Values estimated by a neural network for possibly hypothetical materials

We ran ML-r²SCAN on cubic Ge3Mg (space group Pm-3m) and found that its interband contribution to ε_2 at 5 eV is 3.67.